# Learned estimates of DFT results for possibly hypothetical materials (not calculations)

compound & functional & remark & result \\
\hline
CaCN2(01-12)/PbZrO3(100) stack & ML-r2SCAN+rVV10 & this method failed a lab check & ideal work of separation (W_sep) 0.7 J m-2 \\
amorphous Ta65Hf20Si10Zr5 oxide & ML-r2SCAN with HSE06's shift & a learned potential made the glass; this method failed a lab check & predicted Tauc optical gap 4.8 eV \\